# Properties predicted by machine learning for materials that may not exist (not simulated directly)

Compound, Space group, Theory, Imaginary dielectric function ε2 (interband only) at 2 eV
Sc₁₁Fe₄Al₉, No. 65, ML-r2SCAN, 21
Mg4Ti3N8, C2/m, ML-r2SCAN, 4.4
Cs₃Ir₇Ga₂, No. 166, ML-r2SCAN, 18
Sc₁₀Al₃Ni₄Sn₂RuRh₃, No. 187, ML-r2SCAN, 18